# Properties predicted by machine learning (not first-principles results)

Within ML-DFT-r2SCAN, La4MgC3 (R-3m) is found to have a wavelength of the reflectance dip of 526 nm.

Within ML-DFT-r2SCAN, Zn3Rh2Ti2Zr (Pnma) is found to have a wavelength of the reflectance dip of 428 nm.

Within ML-DFT-r2SCAN, TiCuZn2 (P4/mmm) is found to have a wavelength of the reflectance dip of 514 nm.

Within ML-DFT-r2SCAN, Zr8Sc3PPd8 (P4/mmm) is found to have a wavelength of the reflectance dip of 414 nm.

CoAgSe2 (P-4m2) was studied in ML-DFT-r2SCAN, where its wavelength of the reflectance dip equals 487 nm.

Within ML-DFT-r2SCAN, Y4Ti4GeWN4 (R-3m) is found to have a wavelength of the reflectance dip of 495 nm.

Within ML-r2SCAN+rVV10, Sn12TaCa3GeS19 (P-4m2) is found to have a wavelength of the reflectance dip of 521 nm.

Within ML-DFT-r2SCAN, In3Pt2Ca (Pn-3m) is found to have a wavelength of the reflectance dip of 437 nm.

AuCo3Zr8C4 (R-3m) was studied in ML-DFT-r2SCAN, where its wavelength of the reflectance dip equals 518 nm.

Sn2Ba3N2 (P2_1/m) was studied in ML-r2SCAN+rVV10, where its wavelength of the reflectance dip equals 528 nm.

AuIrVTlSe7 (Pc) was studied in ML-r2SCAN+rVV10, where its wavelength of the reflectance dip equals 540 nm.

Within ML-DFT-r2SCAN, La4Pd4Ta (P-31m) is found to have a wavelength of the reflectance dip of 428 nm.